Estimates for ideal, clean interfaces

| formula | functional | work of separation [J/m²] |
|---|---|---|
| cubic Pt (110) deposited on tetragonal Gd2BiO2 (001) | ML-estimated r2SCAN+rVV10 | 4.1 |